Output of a DFT surrogate for possibly hypothetical materials (not calculations)

When the InP/MgSe heterojunction, pseudomorphic on InP(001) is calculated with ML-HSE06+SOC (remark: this method failed a lab check), the E$_{v}$(first layer) - E$_{v}$(second layer) is 1.35 eV.
We ran ML-r2SCAN meta-GGA on a Co$_{3}$Ta electrode on a-SiO$_{2}$ (remark: a learned potential made the glass) and found that its ideal work of separation with unrelaxed surfaces is 1.37 J m-2.
When amorphous Si71Al22Mg4P3 oxide is calculated with ML-r2SCAN+rVV10 (remark: a learned potential made the glass), the Young's modulus E is 74 GPa.
When Ga diffusion via vacancies in GaScN$_{2}$ (P6$_{3}$mc) (ion charge: 3, path: the easiest) is calculated with ML-r2SCAN on a learned potential's paths, the migration barrier E$_{m}$ is 1.89 eV.
When Sr3GeSe4 (Pmn21) is calculated with ML-r2SCAN+rVV10 (remark: without LO-TO splitting), the top zone-centre optical mode is 185 cm-1.
When Ti$_{5}$InN$_{4}$ (P6$_{3}$/mmc) is calculated with ML-r2SCAN meta-GGA, the G-modulus is 140 GPa.
We ran ML-r2SCAN+rVV10 on CsNaHfSe3 (Cmcm) and found that its conduction-band effective mass is 0.66 m₀.
When Po4ON (Pm) is calculated with ML-r2SCAN meta-GGA, the estimated band gap is 0.00 eV.